Machine-learning estimates, not calculations

1. wurtzite AlN, Lu on the Al sublattice paired with the In_Al substitutional defect at nearest-neighbour distance: ML-HSE06 binding energy (Fermi level at mid-gap) -0.08 eV